Approximate values: calculated results with some random noise added.

Applied to the N$_{Ge}$–P$_{Ge}$ pair in alpha-Ge, approximate HSE06 gives the binding energy E$_{b}$ for neutral defects (positive means attraction) as 2.16 eV.
In approximate HSE06, the binding energy E$_{b}$ for neutral defects (positive means attraction) associated with the C$_{S}$–Ta$_{W}$ pair in tungstenite (WS$_{2}$) (P6$_{3}$/mmc) is about -0.1 eV.
System: the Al$_{In}$–Al$_{In}$ pair in cubic In$_{2}$O$_{3}$; functional: approximate HSE06; binding energy E$_{b}$ for neutral defects (positive means attraction): 0.0 eV.
In the approximate HSE06 description of the Zr$_{Si}$–Va$_{O}$ pair in alpha-quartz SiO$_{2}$, the binding energy E$_{b}$ for neutral defects (positive means attraction) is -0.38 eV.
At the approximate HSE06 level, the binding energy E$_{b}$ for neutral defects (positive means attraction) for the N$_{As}$–Va$_{Ga}$ pair in zinc-blende GaAs (F$\bar{4}$3m) (remark: v_Ga can rearrange into a lower defect) is -0.07 eV.
The predicted binding energy E$_{b}$ for neutral defects (positive means attraction) for the Hf$_{Ge}$–H$_{i}$ pair in hexagonal GeO$_{2}$, using approximate HSE06, is about 0.3 eV.
Turning to the Lu$_{Hf}$–Sn$_{Hf}$ pair in monoclinic HfO$_{2}$ (P2$_{1}$/c), the approximate HSE06 binding energy E$_{b}$ for neutral defects (positive means attraction) amounts to about -0.01 eV.
Question: For the O$_{S}$–Ta$_{Mo}$ pair in 2H-MoS$_{2}$, what is the binding energy E$_{b}$ for neutral defects (positive means attraction) in approximate HSE06? Answer: about 0.47 eV.
At the approximate HSE06 level, the binding energy E$_{b}$ for neutral defects (positive means attraction) for the Sc$_{Zr}$–F$_{i}$ pair in baddeleyite (ZrO$_{2}$) (remark: Sc_Zr–F_i(0) can rearrange into a lower defect; the host may rearrange around Sc_Zr–F_i(0); Sc_Zr–F_i can rearrange into a lower defect; the host may rearrange around F_i(0); F_i can rearrange into a lower defect) is about 1.12 eV.
The binding energy E$_{b}$ for neutral defects (positive means attraction) for the Hf$_{Ga}$–Ti$_{Ga}$ pair in β-Ga$_{2}$O$_{3}$, according to approximate HSE06, is about 0.6 eV.
Q: What is the approximate HSE06 binding energy E$_{b}$ for neutral defects (positive means attraction) for the C$_{N}$–N$_{O}$ pair in Si$_{2}$N$_{2}$O (Cmc2$_{1}$)? A: 0.5 eV.
The short answer is that the approximate HSE06 binding energy E$_{b}$ for neutral defects (positive means attraction) for the W$_{Hf}$–Va$_{O}$ pair in ZrHfO$_{4}$ (Pc, chemically ordered alloy) is 1.1 eV.
Our approximate HSE06 estimate of the binding energy E$_{b}$ for neutral defects (positive means attraction) for the Sn$_{Ga}$–O$_{i}$ pair in β-Ga$_{2}$O$_{3}$ (C2/m) is 1.3 eV.
The entry for the S$_{P}$–H$_{i}$ pair in zinc-blende GaP records the approximate HSE06 binding energy E$_{b}$ for neutral defects (positive means attraction) as about 1.90 eV.
Within approximate HSE06, the binding energy E$_{b}$ for neutral defects (positive means attraction) for the Al$_{Zn}$–H$_{i}$ pair in cubic ZnS comes to 3.0 eV.
For the Al$_{Zn}$–S$_{O}$ pair in wurtzite ZnO, the binding energy E$_{b}$ for neutral defects (positive means attraction) expected from approximate HSE06 is -0.4 eV.
For P on Te's site next to interstitial H in ZnTe (F-43m), the binding energy E$_{b}$ for neutral defects (positive means attraction) at the approximate HSE06 level of theory is about 3.05 eV.
